Surrogate-model predictions (not calculations).

9R-BaSiO3, S_{O} by ML-r2SCAN with HSE06 band edges (remark: further charges may be stable) -> (0/1-) charge transition level above the VBM 4.8 eV
amorphous SiO2/HfO2 with an oxide layer of Pa, at 3.6×10¹⁴ cations/cm² by ML-r2SCAN (remark: a learned potential made the glass; this method failed a lab check; the HfO2 is largely crystalline) -> threshold voltage shift -0.21 V
amorphous Ta50Pb50 oxide by ML-r2SCAN (remark: a learned potential made the glass) -> DC dielectric constant 22
Cs3Cr2F9 (P4mm, tetragonal), at 300 K by ML-r2SCAN+U+rVV10 -> κL (isotopically pure) 1.0 W/mK
In0.125Al0.875As/In0.0625Ga0.9375As0.5Sb0.5 on GaAs(001) by ML-HSE06 + SOC (remark: this method failed a lab check) -> Ec(second layer) - Ec(first layer) 0.0 eV
KAgV2Te2O12 (C2/m, monoclinic), at 300 K by ML-r2SCAN+U -> κL (isotopically pure) 1.3 W/mK
Fe2Co2AsP3 (Ama2, orthorhombic) by ML-r2SCAN -> shear modulus μ 113 GPa
Mg3As2PO9 (Pc, monoclinic) by ML-HSE06 -> estimated bandgap energy 3.8 eV